crystalline Au3Ni on amorphous HfSiO4; ML-r2SCAN (remark: a learned potential made the glass; this method failed a lab check); eWF: 5.2 eV
Re₂ScO₆ [P2₁/c]; ML-HSE06 (remark: without LO-TO splitting); highest Γ-point phonon frequency: 813 cm⁻¹
AgBePO4 [I-4]; ML-r2SCAN+U; static relative permittivity: 7
Bi₄Te₃ (101̄4) on a ZnF₂ (101) substrate; ML-r2SCAN+rVV10 with HSE06 band edges; valence band discontinuity ΔE_v (positive if higher in Bi₄Te₃): 4.7 eV
a-SiAlON (21 at.% Si, 17.2 at.% Al, 50.1 at.% O and 11.8 at.% N); an ML model of a learned potential; mass per unit volume: 2.7 g/cm3
junction between MgTe and Hg₀.₃₇₅Cd₀.₆₂₅S₀.₂₅Te₀.₇₅ (substrate: CdTe(001)); ML-HSE06+SOC (remark: this method failed a lab check); conduction band discontinuity ΔE_c (positive if higher in Hg₀.₃₇₅Cd₀.₆₂₅S₀.₂₅Te₀.₇₅): -1.6 eV
Ba15TiO17 [Pmm2]; ML-r2SCAN; high-frequency dielectric constant ε_∞ (r2SCAN): 3.8
Sr₆K₃I₅Br₁₀ [P1̄]; ML-PBEsol; bulk elastic modulus: 14 GPa
Ag (001) bonded to Al-ended aluminium diboride-type AlB₂ (101̄4); ML-r2SCAN+rVV10 (remark: this method failed a lab check); interfacial cleavage energy: 2.0 J/m2
Au₅Sn contact on ZnS (110); ML-r2SCAN; γ_int: 0.6 J/m2
RbHgF₃ (110) on a DyCl₃ (001) substrate; ML-r2SCAN+rVV10 with HSE06 band edges (remark: 4f levels left out); valence band discontinuity ΔE_v (positive if higher in RbHgF₃): 0.3 eV
film of Ba₃SnO (100) on AgBr (100); ML-r2SCAN+rVV10 (remark: this method failed a lab check); work of separation (WoS): 1.4 J/m2
ZnCsAs [C2/m]; ML-G0W0 with spin-orbit coupling; estimated band gap: 1.4 eV
Y₂ZnSe₂S₂ [P1], vacant Zn site, under the most favorable growth conditions for the defect; ML-r2SCAN+rVV10 with HSE06 band edges (remark: further charges may be stable); defect formation enthalpy with the Fermi energy at midgap: 1.0 eV
ZnAl2Se4 [Fd-3m], (210) surface; ML-r2SCAN; surface energy γ: 0.5 J/m2
SiP₂O₇NH₃ (011̄1) surface [P3], from the bulk band edges; ML-r2SCAN; ionization potential (IP): 8.4 eV